Estimated by a model fitted to DFT

formula & functional & remark & work of separation [J/m²] \\
\hline
Fm-3m Mg2Si(111) on R-3m RbSmSe2(0001) & ML-estimated r2SCAN+rVV10 & - & 0.2 \\
InP(110) [F-43m] on RbHoSe₂(10-14) [R-3m] & ML-estimated r2SCAN+rVV10 & - & 0.6 \\
Pnma FeB(110) on Cmcm ZrSi(111) & ML-estimated r2SCAN+rVV10 & - & 3.1 \\
NbAs₂(20-1) [C2/m] on CaO(100) [Fm-3m] & ML-estimated r2SCAN+rVV10 & this method failed a lab check: work of separation & 0.7 \\
Tl(10-11) [P6₃/mmc] on SrGa₄(112) [I4/mmm] & ML-estimated r2SCAN+rVV10 & - & 0.9 \\
CuAu(101) on NiGe(210) (MnP structure) & ML-estimated r2SCAN+rVV10 & this method has passed no lab check, and failed one on pairs that react & 2.2 \\
Al(100) [Fm-3m] on Co₂B(211) [I4/mcm] & ML-estimated r2SCAN+rVV10 & - & 4 \\
CrSb(10-10) [P6₃/mmc] on MnIr(110) [P4/mmm] & ML-estimated r2SCAN+rVV10 & - & 2.9 \\
ScPt₃(111) [Pm-3m] on MgNb₂O₆(010) [Pbcn] & ML-estimated r2SCAN+rVV10 & this method failed a lab check: work of separation & 1.7 \\
C2/m NbSb2(10-1) on P63mc MgTe(10-10) & ML-estimated r2SCAN+rVV10 & this method failed a lab check: work of separation & 0.5 \\
InP(111)B [F-43m] on MoS₂(0001) [R3m] & ML-estimated r2SCAN+rVV10 & - & 0.3 \\
Pd₇Se₂(001) [P2₁/c] on InGaAs₂(112) [P-4m2] [zincblende (110)] & ML-estimated r2SCAN+rVV10 & this method failed a lab check: work of separation & 2 \\
ScPdSb(110) [F-43m] on AgInTe₂(001) [I-42d] & ML-estimated r2SCAN+rVV10 & - & 1.5 \\
TiSe(10-10) [P6₃/mmc] on Nb₄N₅(001) [I4/m] & ML-estimated r2SCAN+rVV10 & - & 1.1 \\
Ta₂C(0001) [P-3m1] on WC(10-11) [P-6m2] & ML-estimated r2SCAN+rVV10 & - & 5.7 \\
Mg₂Ge(110) [Fm-3m] on SiC₂N₄(110) [Pn-3m] & ML-estimated r2SCAN+rVV10 & - & 0.9 \\
I4/mmm Pt2Si(112) on Fm-3m Cu(100) & ML-estimated r2SCAN+rVV10 & - & 3.1 \\
Fd-3m ZnAl2S4(111) on R-3m Bi2Te2S(0001) & ML-estimated r2SCAN+rVV10 & - & 0.5 \\
P-6m2 WC(11-20) on Fm-3m La(100) & ML-estimated r2SCAN+rVV10 & - & 3.4 \\
Mo₃Si(110) [Pm-3n] on GaSb(110) [F-43m] & ML-estimated r2SCAN+rVV10 & this method failed a lab check: work of separation & 3.2 \\
HfSi₂(001) [Cmcm] on Fe₃Si(100) [Fm-3m] & ML-estimated r2SCAN+rVV10 & - & 3.9 \\
Ca(110) [Fm-3m] on Zr₃O(10-11) [R-3c] & ML-estimated r2SCAN+rVV10 & - & 1.9 \\
Nb₃Te(110) [Pm-3n] on BaMg₂As₂(10-11) [P-3m1] & ML-estimated r2SCAN+rVV10 & this method failed a lab check: work of separation & 2.1 \\
P6/mmm MgB2(10-10) on Fm-3m ZrB12(111) & ML-estimated r2SCAN+rVV10 & - & 3.9 \\